Formula	Space group	Functional	Result
Ag1 Cu2 F8 La1	I$\bar{4}$	ML-DFT-r2SCAN	distance to the next valence band of its spin 0.016 eV
Co7 Fe9 O24	P1	ML-DFT-r2SCAN	magnetisation 0.280 T